| Crystal | Space group | Theory | Maximum polar-mode LO frequency ωLO [1/cm] |
|---|---|---|---|
| tetragonal Sr3AsN | P-42_1m | ML-r²SCAN+rVV10 and r²SCAN | 428 |
| monoclinic SrIn2AsP | P2_1/m | ML-DFT (r2SCAN) | 306 |
| hexagonal KNbMo2Se6 | P-62m | ML-r²SCAN and PBEsol+U | 326 |
| Li6CaBr8 | Fm-3m | ML-DFT (r2SCAN) | 310 |
| rhombohedral KAsF6 | R-3 | ML-DFT (r2SCAN) | 747 |
| tetragonal CaAg2HfF8 | I-4 | ML-DFT (r2SCAN) | 525 |
| triclinic BaLu2Si2O7F2 | P-1 | ML-DFT (r2SCAN) | 1062 |
| hexagonal Na2Fe3AgO6 | P6_3/mmc | ML-r²SCAN+U and HSE06 | 666 |